Surrogate-model predictions

4H-SiC, C interstitial and Ni occupying one Si site on neighbouring sites by ML-predicted HSE06 -> binding energy (attraction positive) for Ni_Si(-1) + C_i(+1) → Ni_Si–C_i(0) 2.61 eV
monoclinic HfO2, Be on Hf's site next to N on O's site by ML-predicted HSE06 -> binding energy of the complex formed via Be_Hf(0) + N_O(+3) → Be_Hf–N_O(+3) 4.65 eV